cubic Pd₂HfAl intermetallic (Fm-3m, cubic), (110)-oriented surface | ML-r2SCAN | γ_surf 1.63 J/m2
In4SbP3 (P63mc), (10-11) surface | ML-r2SCAN+rVV10 | γ_surf 0.80 J/m2